{"compound": "film of AlGaAs₂ (112) [P4̄m2] [zincblende (110)] on CuInTe₂ (110) [I4̄2d]", "method": "ML-r2SCAN+rVV10 with HSE06 band edges", "VBM of the film relative to the substrate [eV]": -0.3}
{"compound": "glassy GaTeSeS (atomic ratio Ga:Te:Se:S = 27:28:26:19)", "method": "ML-r2SCAN+rVV10", "remark": "a learned potential made the glass", "density [g cm⁻³]": 4.7}
{"compound": "Fe₃Si on diamond (110)", "method": "ML-r2SCAN with HSE06 band edges", "remark": "this method failed a lab check", "Ec − EF at the interface [eV]": 4.2}
{"compound": "monoclinic TeO₉NiS₂", "space_group": "P2₁/c", "method": "ML-r2SCAN+U+rVV10", "G [GPa]": 28}